Predictions of a model fitted to DFT for known or invented materials (not first-principles results):

MgZn2S3 (Cc), lithium substitutional on magnesium
functional: ML-HSE06
remark: further charges may be stable
transition level above valence band (+1/0): 0.20 eV

melt-quenched amorphous HfO2-Ga2O3-Ta2O5 (14.4 mol% Ga2O3 and 10.6 mol% Ta2O5, balance HfO2)
functional: ML-r2SCAN+rVV10
remark: a learned potential made the glass
density: 8.38 g/cm³

Li3Ti4AgI4O24 (P2), T/K = 300
functional: ML-r2SCAN
isotopically pure lattice thermal conductivity: 1.94 W/(m K)

HfNbMo2 (Fm-3m)
functional: ML-r2SCAN
shear modulus: 42.6 GPa

β-AlInxGa1−xO3 (x = 0.25)/β-Al1.5In0.25Ga0.25O3 grown on β-Al0.5In0.5GaO3(010)
functional: an ML model of a dielectric-dependent hybrid + spin-orbit coupling
remark: this method failed a lab check
electron barrier from the first layer into the second: 0.33 eV

melt-quenched amorphous Al2O3-SiO2-Y2O3 (42.5 mol% SiO2 and 8.7 mol% Y2O3, balance Al2O3)
functional: ML-r2SCAN
remark: a learned potential made the glass
static dielectric constant: 8.1

Ba10Sb5Cl4F (R3m)
functional: ML-r2SCAN+rVV10
estimated band gap: 1.08 eV

amorphous Ni60K31P9 oxide
functional: ML-r2SCAN with HSE06's shift
remark: a learned potential made the glass; this method failed a lab check
estimated Tauc gap: 3.87 eV

Zn(0001) on GeO2(101) (rutile structure)
functional: ML-r2SCAN+rVV10 with HSE06 band edges
electron barrier: 0.27 eV

SrLa4In6O16 (Pm)
functional: ML-r2SCAN
electronic permittivity by r2SCAN: 4.42

a-Cu31K10Pd56Si3
functional: ML-r2SCAN
remark: a learned potential made the glass; the modulus is about 15% above a fully relaxed glass's
Young's modulus: 59 GPa

Ba3Ca4TiAl12O27 (Cmcm)
functional: ML-r2SCAN
remark: without LO-TO splitting
top optical phonon: 972 cm⁻¹

melt-quenched amorphous SiO2-ZrO2-Al2O3-TiO2 (24.6 mol% ZrO2, 8.6 mol% TiO2 and 7 mol% Al2O3, balance SiO2)
functional: ML-r2SCAN with HSE06's shift
remark: a learned potential made the glass; this method failed a lab check
estimated Tauc gap: 4.85 eV

double perovskite Ca2MgWO6
functional: ML-r2SCAN+rVV10
energy of formation: -3.08 eV per atom

Te5Sb3 (P4/nmm)
functional: ML-r2SCAN
resistivity at 300 K: 62 μΩ cm

Cu2HgScTe3S (Cm), (221) face
functional: ML-r2SCAN+rVV10
surface energy: 0.45 J/m²

melt-quenched amorphous HfO2-Ta2O5-BaO (19.8 mol% Ta2O5 and 19.2 mol% BaO, balance HfO2)
functional: ML-r2SCAN+rVV10
remark: a learned potential made the glass
formation energy: -3.47 eV/atom

Lu3AlO6 (Ia-3)
functional: ML-HSE06
estimated band gap: 4.35 eV

TiVAl2 (I4/mmm), (111) face
functional: ML-r2SCAN
work function: 4.13 eV

Ag(001) coating on ilmenite-type ZnTiO3(10−14)
functional: ML-r2SCAN+rVV10 with HSE06 band edges
electron barrier: 1.17 eV

Ba3IrO5 (P-3)
functional: ML-r2SCAN
hole mass: 6.0 m_e

BaPdZn (Imma), neutral vacant palladium site, Pd-rich
functional: ML-r2SCAN
defect formation energy: 1.64 eV

TiMoCo2Sc2 (I-42d)
functional: ML-evGW0
estimated band gap: 0.35 eV

KNbO3/BaSnO3 on Ba0.5Pb0.5Sn0.5Ti0.5O3(001)
functional: an ML model of a dielectric-dependent hybrid + spin-orbit coupling
remark: this method failed a lab check
electron barrier from the first layer into the second: -0.06 eV

CaScP2 (I4/mmm), (101) surface
functional: ML-r2SCAN+rVV10
work function: 3.69 eV

Cs4Mg3H10 (Cmce), Ni on Mg's site
functional: ML-HSE06
remark: further charges may be stable
transition level above valence band (0/-1): 3.18 eV

P63/m LaBr3(10-10) on I4/mcm Fe2B(001)
functional: ML-r2SCAN+rVV10
remark: this method failed a lab check
work of separation: 0.65 J/m²

ZrS2(0001) [P-3m1] covered by NbSe2(0001) [P6_3/mmc]
functional: ML-r2SCAN+rVV10
remark: this method failed a lab check
work of separation: 0.29 J/m²

Ba6AsPo2I3 (P-3c1)
functional: ML-r2SCAN+rVV10
shear modulus: 13.3 GPa

V(110) coating on rock salt-type HfC(001)
functional: ML-r2SCAN+rVV10
remark: this method failed a lab check
work of separation: 3.60 J/m²

RuSb on top of 4H-SiC(0001)
functional: ML-r2SCAN with HSE06 band edges
remark: this method failed a lab check
electron barrier: 1.03 eV

Mo2Ga (P-3m1), (0001) face
functional: ML-r2SCAN
work function: 4.60 eV